Estimates from a network trained on simulations for materials that may not exist (not calculations):

According to ML-r2SCAN+rVV10, ErYSeO₆ (space group P312) has an effective mass of holes in the c direction of 2.95 m0.
According to ML-r2SCAN+U, NiTaMoO6 (space group P42nm) has an effective mass of holes in the c direction of 10.0 m0.
According to ML-r2SCAN+U+rVV10, K₆FeF₈ (space group Pnnm) has an effective mass of holes in the c direction of 35 m0.
According to ML-DFT (r2SCAN), MgNi7S16 (space group R-3) has an effective mass of holes in the c direction of 1.33 m0.
According to ML-DFT (r2SCAN), Ba₃LaFeO₆ (space group P2₁) has an effective mass of holes in the c direction of 11.3 m0.
At the ML-DFT (r2SCAN) level, Ca2SeTe (space group P4/nmm) shows an effective mass of holes in the c direction of 1.06 m0.
At the ML-DFT (r2SCAN) level, Tl₃Na(SeO₃)₂ (space group P3̄m1) shows an effective mass of holes in the c direction of 1.45 m0.
According to ML-r2SCAN+U, Sr₂LaCoO₅ (space group R32) has an effective mass of holes in the c direction of 7.3 m0.